ML-HSE06 + spin-orbit coupling predicts that the GaAs0.375P0.625/Al0.875Ga0.125As heterojunction (substrate: AlAs0.6875P0.3125(001)) (remark: this method failed a lab check) has a band offset CBM(Al0.875Ga0.125As) − CBM(GaAs0.375P0.625) of -0.2 eV.